Estimates, from a fitted model

For each compound: ML-estimated polycrystalline shear modulus [GPa]; ML-estimated bulk modulus [GPa]; ML-estimated hardness [GPa]
BeCdGe₂As₄, 39.9 73 6.4
Ba₀.₉₂Ni₄Sb₅.₀₂Sn₆.₉₈, 43.2 84 4.8
SeF4, 7.0 10.8 1.1
Ag₀.₉Ge₀.₁, 25.1 97 2.3
Mn₂Mo₅Si, 117 231 11
TbFeN₂, 71 153 7.8
Ti₃Si₀.₆₁Ge₀.₃₉C₂, 135 173 3.6
SbF₅ (antimony pentafluoride), 14.5 14.2 1.5
Al₆P (R-3m), 41.4 80 3.8
NbTl₂ (P6₂22), 33.9 81 1.7
LiCo₃P₄H₂O₁₆, 47.9 73 8.0
Sm₂Ag₄Te₂O₉, 25.0 77 3.3
TaAsCr₂O₈, 99 162 12
Eu₀.₀₅Lu₀.₉₅, 27.2 46.1 0.9
Cs2TlSn2Br5Cl2, 7.7 15.4 0.51
Lu₅Co₂Rh₄, 41.9 125 4.5
NbTiMo, 55 179 4.2
Rb2Ga0.04Ge0.96S3, 8.1 18.6 1.2
Ti2.88Si1.12, 78 133 13
NbCr2PO8 (P42/mnm), 91 141 13
KH2Au5O9, 24.0 57 3.5
I₂O₇, 23.7 28.2 3.0
VCr2, 88 222 7.2
Ca₆SO₈, 52 95 5.7